Estimated by a model fitted to DFT

ML-r2SCAN+rVV10 gives Fm-3m Pt(110) grown on Pm-3m CuAu3(111) a work of separation of 3.14 J/m².